Surrogate-model predictions

[ML-predicted r²SCAN+rVV10] Pm-3m TiRu(110) on Pnnm FeSe2(001) (remark: this method failed a lab check: work of separation): work of separation = 3.2 J/m²
[ML-predicted r²SCAN+rVV10] Imm2 SrSi6N8(100) with a Cmc2_1 WP2(010) overlayer (remark: this method failed a lab check: work of separation): work of separation = 2.02 J/m²
[ML-predicted r²SCAN+rVV10] Fd-3m LiZn(100) with a Fm-3m Au(110) overlayer: work of separation = 2.45 J/m²
[ML-predicted r²SCAN+rVV10] Fm-3m Ar(110) with a P6/mmm TiB2(10-12) overlayer (remark: this method failed a lab check: work of separation): work of separation = 0.17 J/m²
[ML-predicted r²SCAN+rVV10] I-42d CuInSe2(110) with a R-3m GaGeTe(0001) overlayer: work of separation = 0.21 J/m²
[ML-predicted r²SCAN+rVV10] C2/m HgCdO2(100) with a P4/nmm BaHCl(101) overlayer: work of separation = 0.61 J/m²
[ML-predicted r²SCAN+rVV10] P4/mmm Ba2Nb5O9(001) with a Fd-3m LiGa(110) overlayer: work of separation = 1.25 J/m²
[ML-predicted r²SCAN+rVV10] Pm-3m YbHg(110) on Pm-3m ZrRu(100): work of separation = 3.08 J/m²
[ML-predicted r²SCAN+rVV10] P2_1/m HfSe3(10-1) with a Cmcm Fe3Al2Si4(010) overlayer (remark: this method failed a lab check: work of separation): work of separation = 2.32 J/m²
[ML-predicted r²SCAN+rVV10] Pa-3 PdAs2(100) with a Fm-3m Cu(110) overlayer: work of separation = 2.22 J/m²
[ML-predicted r²SCAN+rVV10] F-43m GaAs(110) with an I4/mmm Gd2BiO2(001) overlayer (remark: this method failed a lab check: work of separation): work of separation = 1.77 J/m²
[ML-predicted r²SCAN+rVV10] P4/nmm SnO(001) with a P-42_1c Pd4S(100) overlayer (remark: this method failed a lab check: work of separation): work of separation = 2.02 J/m²
[ML-predicted r²SCAN+rVV10] Cmcm V2B3(010) with a Pm-3m Ti3InN(100) overlayer: work of separation = 6.6 J/m²
[ML-predicted r²SCAN+rVV10] Pbcm CaNb2O4(100) with a Fm-3m CaS(100) overlayer: work of separation = 0.77 J/m²
[ML-predicted r²SCAN+rVV10] P6_3/mmc Dy(10-10) with a Cmcm SrSn(111) overlayer: work of separation = 1.37 J/m²
[ML-predicted r²SCAN+rVV10] La(001) on W2C(111) (ζ-Fe2N structure) (remark: this method has passed no lab check, and failed one on pairs that react): work of separation = 3.13 J/m²